Surrogate-model predictions

B2 VTc (100)/cubic ScPt3 (100) stack
functional: estimated r2SCAN+rVV10
work of separation: 5.32 J m-2

rhombohedral Sb2Te2Se (0001)/cubic GeTe (111) stack
functional: estimated r2SCAN+rVV10
work of separation: 0.45 J m-2